Surrogate-model predictions

Within ML-estimated r2SCAN, Cu in interstitial configuration [-1] in HfO2 (polar orthorhombic) is found to have a migration barrier of 1.01 eV.

Se substituting F and migrating via a F vacancy in charge state -2 in YF3 (orthorhombic) was studied in ML-HSE06, where its kinetic barrier to long-range diffusion equals 2.32 eV.

The +2 state of Cr on interstitial sites in CdTe (F-43m) (zinc-blende) was studied in surrogate r2SCAN, where its activation energy for migration equals 0.63 eV.

The +2 state of S_Si–V_Si pair in 4H-SiC was studied in surrogate HSE06, where its hopping barrier for long-range diffusion equals 6.31 eV.